Output of a DFT surrogate:

* cubic Pd (111) on a tetragonal PrOI (001) substrate: ML-r2SCAN+rVV10 with HSE06 band edges (remark: this method failed a lab check; 4f levels left out) Schottky barrier height for electrons 1.70 eV
* P63/mmc NiSb(0001) on Cmc21 SrBi2Ta2O9(100): ML-r2SCAN+rVV10 with HSE06 band edges (remark: this method failed a lab check) Schottky barrier height for electrons 0.79 eV
* orthorhombic Pd2B (110) on a rhombohedral Ga2O3 (10-11) substrate: ML-r2SCAN+rVV10 with HSE06 band edges (remark: this method failed a lab check) Schottky barrier height for electrons 1.02 eV
* Fd-3m TiW(110) [bcc (110)] on F-43m BeTe(110): ML-r2SCAN+rVV10 with HSE06 band edges (remark: this method failed a lab check) Schottky barrier height for electrons 0.96 eV
* Pm-3m ZrRh3(100) on I4/mmm KAgO(110): ML-r2SCAN+rVV10 with HSE06 band edges (remark: this method failed a lab check) Schottky barrier height for electrons 0.38 eV
* hexagonal Ti3Se4 (10-10) on a cubic Mg2Ge (111) substrate: ML-r2SCAN+rVV10 with HSE06 band edges (remark: this method failed a lab check) Schottky barrier height for electrons 0.14 eV
* cubic Au (100) on a GaSe (0001) [P-6m2] substrate: ML-r2SCAN+rVV10 with HSE06 band edges (remark: this method failed a lab check) Schottky barrier height for electrons 0.67 eV
* Pa-3 PdAs2(100) on Fm-3m SnF3(100): ML-r2SCAN+rVV10 with HSE06 band edges (remark: this method failed a lab check) Schottky barrier height for electrons 1.40 eV
* TiSi2 (021) [Cmcm] on an orthorhombic ZnSiN2 (010) substrate: ML-r2SCAN+rVV10 with HSE06 band edges (remark: this method failed a lab check) Schottky barrier height for electrons 1.96 eV
* orthorhombic Co2Si (100) on a cubic SiC2N4 (100) substrate: ML-r2SCAN+rVV10 with HSE06 band edges (remark: this method failed a lab check) Schottky barrier height for electrons 3.40 eV
* cubic YNi2 (100) on a cubic ZnTe (111)B substrate, lattice match 2: ML-r2SCAN+rVV10 with HSE06 band edges (remark: this method failed a lab check) Schottky barrier height for electrons 0.97 eV
* cubic HfW2 (110) on a trigonal SrGeTeO6 (11-20) substrate: ML-r2SCAN+rVV10 with HSE06 band edges (remark: this method failed a lab check) Schottky barrier height for electrons 0.87 eV
* cubic LuMg (110) on a rhombohedral MgPSe3 (0001) substrate: ML-r2SCAN+rVV10 with HSE06 band edges (remark: this method failed a lab check) Schottky barrier height for electrons 1.48 eV
* Fm-3m Al(100) on R-3 BaSnF6(10-10): ML-r2SCAN+rVV10 with HSE06 band edges (remark: this method failed a lab check) Schottky barrier height for electrons 0.58 eV
* cubic PtIn2 (110) on a cubic PbSe (110) substrate: ML-r2SCAN+rVV10 with HSE06 band edges (remark: this method failed a lab check) Schottky barrier height for electrons -0.17 eV
* tetragonal TaAs (101) on a cubic CdO (100) substrate, lattice match 2: ML-r2SCAN+rVV10 with HSE06 band edges (remark: this method failed a lab check) Schottky barrier height for electrons -1.04 eV
* cubic LuMg (100) on a monoclinic NdSe2 (100) substrate: ML-r2SCAN+rVV10 with HSE06 band edges (remark: this method failed a lab check; 4f levels left out) Schottky barrier height for electrons -0.31 eV
* hexagonal AlTi4N3 (0001) on a tetragonal YVO4 (100) substrate: ML-r2SCAN+rVV10 with HSE06 band edges (remark: this method failed a lab check) Schottky barrier height for electrons 0.38 eV
* cubic NdHg (110) on a monoclinic As2Te3 (001) substrate: ML-r2SCAN+rVV10 with HSE06 band edges (remark: this method failed a lab check; 4f levels left out) Schottky barrier height for electrons 0.09 eV
* tetragonal TiAl (101) on a cubic Bi4Si3O12 (100) substrate, lattice match 4: ML-r2SCAN+rVV10 with HSE06 band edges (remark: this method failed a lab check) Schottky barrier height for electrons 2.11 eV
* cubic NbN (100) on a cubic ZnAl2O4 (111) substrate: ML-r2SCAN+rVV10 with HSE06 band edges (remark: this method failed a lab check) Schottky barrier height for electrons 2.02 eV
* monoclinic TiO (201) on a tetragonal AgTaF6 (102) substrate: ML-r2SCAN+rVV10 with HSE06 band edges (remark: this method failed a lab check) Schottky barrier height for electrons 1.66 eV
* Pm-3n Nb3Te(100) on P-1 Te3SeO8(001): ML-r2SCAN+rVV10 with HSE06 band edges (remark: this method failed a lab check) Schottky barrier height for electrons 1.66 eV
* trigonal Ta2N (10-10) on an orthorhombic AgCu2PS4 (010) substrate: ML-r2SCAN+rVV10 with HSE06 band edges (remark: this method failed a lab check) Schottky barrier height for electrons 1.69 eV